Rough figures, taken from calculations and perturbed at random.

For the hole barrier of GaAs (110) with a CoSn₂ overlayer (remark: this method failed its lab check), approximate r²SCAN with HSE06 band edges yields about 0.83 eV.
Within approximate r²SCAN with HSE06 band edges, the hole barrier for crystalline AgTi on a-HfSiO₄, with 2 interfacial O atoms per nm² (remark: a learned potential made the glass; doubtful) comes to 4.26 eV.
Density functional theory with approximate r²SCAN with HSE06 band edges puts the hole barrier for Si (001) with a TiC overlayer (remark: this method failed its lab check) at about 0.8 eV.
Turning to c-BN (110) contacted by Hf (101̄0) (remark: this method failed a lab check: a barrier's change between two metals on one substrate), the approximate r²SCAN+rVV10 with HSE06 band edges hole barrier amounts to 2.92 eV.
We report the approximate r²SCAN with hybrid band edges hole barrier for the ML MoS₂/a-Hf₀.₇Ta₀.₃O₂.₁₅ interface (remark: a learned potential made the glass; this method failed its lab check) as 2.3 eV.
The entry for GaSb (110) with a Ti₃Pt overlayer (remark: this method failed its lab check) records the approximate r²SCAN with HSE06 band edges hole barrier as about -0.2 eV.
The hole barrier that approximate r²SCAN with HSE06 band edges assigns to crystalline TiC on a-ZrO₂, with 2 interfacial O atoms per nm² (remark: a learned potential made the glass; doubtful) is 4.1 eV.
If approximate r²SCAN with HSE06 band edges is used for InAs (001) with a NbO overlayer (remark: this method failed its lab check), the resulting hole barrier is 1.06 eV.
For HfSi2 on O-terminated diamond(001) (remark: this method failed its lab check), the approximate r²SCAN with HSE06 band edges hole barrier is about 2.6 eV.
At the approximate r²SCAN with HSE06 band edges level, the hole barrier for AlGaAs₂ (110) with a CoSn₂ overlayer (remark: this method failed its lab check) is about 1.12 eV.
In the case of P63/mmc Ru(10-11) on I41/amd BaCu2O2(112) (remark: this method failed a lab check: a barrier's change between two metals on one substrate), the hole barrier from approximate r²SCAN+rVV10 with HSE06 band edges is about 1.53 eV.
Going by approximate r²SCAN with HSE06 band edges, the hole barrier for AlP (001) with a CaSi overlayer (remark: this method failed a lab check: a barrier's change between two contacts on one III–V crystal; this method failed a lab check: a barrier's change between two nitrides or other such compounds on Si or Ge) should be 1.93 eV.
With approximate r²SCAN+rVV10 with HSE06 band edges, the hole barrier for P63/mmc C(0001) on P42/mnm GeO2(100) (remark: this method failed a lab check: a barrier's change between two metals on one substrate) is about 3.80 eV.
Turning to GaAs (110) with a Zr₂Si overlayer (remark: this method failed its lab check), the approximate r²SCAN with HSE06 band edges hole barrier amounts to about 0.29 eV.
The entry for largely disordered Cr₃Sr on a-Al₂O₃, with 2 interfacial O atoms per nm² (remark: a learned potential made the glass; doubtful) records the approximate r²SCAN with HSE06 band edges hole barrier as 4.91 eV.
